Predictions of a model fitted to DFT for known or invented materials

1. Co(10-10) contact to single-layer SnO: ML-r²SCAN+rVV10 unrelaxed work of separation 1.62 J/m²
2. FeF2(101)/Li2O(111) interface: ML-r²SCAN+rVV10 with HSE06 band edges valence offset (film less substrate) 0.84 eV
3. triclinic Cu4PtPd2 [#2], (1-12) face: ML-RPBE adsorption energy of OH by RPBE 0.46 eV
4. amorphous AlSiYOxNy (Al:Si:Y = 39:35:26, O:N = 52:48): ML-r²SCAN with HSE06's shift (remark: a learned potential made the glass; this method failed a lab check) predicted Tauc gap 4.46 eV
5. Ca4Cd3ZnHf8O24 [P-1], neutral O vacancy, O-rich: ML-r²SCAN formation energy 5.17 eV
6. ZrO2/Fe3In interface, with 2 interfacial O atoms per nm²: ML-r²SCAN (remark: a learned potential made the glass) unrelaxed work of separation 1.54 J/m²
7. rhombohedral HfRbAsSe [#160]: ML-r²SCAN mean lattice thermal conductivity with one isotope of each element at 300 K by the Boltzmann equation in r2SCAN 3.3 W/(m K)
8. tetragonal Fe9LaSi4 [#140], Fe and Si on each other's sites, charge: 0: ML-r²SCAN energy to exchange two nearby atoms 0.69 eV
9. orthorhombic Fe2Sc3HfB2O12 [#19], (001) face, from the bulk band edges: ML-HSE06 ionization potential 5.48 eV
10. triclinic Ir6RhFe2 [#2]: ML-r²SCAN plasma frequency 3.11 eV
11. In0.125Ga0.875As0.8125P0.1875/In0.75Ga0.25P on GaAs(001): ML-HSE06 with spin–orbit coupling (remark: this method failed a lab check) electron barrier from the first layer into the second -0.02 eV
12. Ni(001) on a LiGaO2(100) substrate: ML-r²SCAN+rVV10 with HSE06 band edges electron barrier 1.76 eV
13. Y2ScTe3 [Pm-3m]: ML-r²SCAN+rVV10 plasma frequency 5.34 eV
14. cubic RuTiBa2O6 [#225]: ML-r²SCAN+U plasma frequency 2.02 eV
15. Al(100) contact to single-layer α-In2Se3 (octahedral In down): ML-r²SCAN+rVV10 with HSE06 band edges (remark: this method failed a lab check) electron barrier -0.01 eV
16. triclinic C20H14BeN16S2 [#2]: ML-r²SCAN+rVV10 shear modulus 6.2 GPa
17. orthorhombic In3AgSi2 [#60]: ML-PBEsol resistivity at 300 K 33.0 μΩ cm
18. triclinic UH2Cl2 [#2]: ML-r²SCAN+rVV10 predicted band gap 0.47 eV
19. crystalline Hf3TiN4 on amorphous ZrO2 with 2 O/nm² between them: ML-r²SCAN (remark: a learned potential made the glass; this method failed a lab check) effective work function 3.63 eV
20. amorphous Sb45Si55: ML-r²SCAN with HSE06's shift (remark: a learned potential made the glass; this method failed a lab check) predicted Tauc gap 0.63 eV
21. tetragonal Al2CdTe4 [#82], point defect In_{Cd}: ML-HSE06 (remark: further charges may be stable) transition level above valence band (0/-1) 1.97 eV
22. β-(Al0.75In0.25)2O3/β-(Al0.25Ga0.75)2O3 heterostructure, (010) orientation, at the in-plane lattice constant of β-Al1.25Ga0.75O3: an ML model of a dielectric-dependent hybrid with spin–orbit coupling (remark: this method failed a lab check) hole barrier from the first layer into the second -0.26 eV
23. SnGeTe2 [Pm], interstitial H: an ML model of the study of a defect (r²SCAN+rVV10, against HSE06's band edges) (remark: further charges may be stable) defect's formation energy in mid-gap, under the growth that favours it 1.37 eV
24. AlAs0.375P0.375Sb0.25/In0.875Ga0.125As0.875P0.125 on GaAs(110): ML-HSE06 with spin–orbit coupling (remark: this method failed a lab check) electron barrier from the first layer into the second -0.42 eV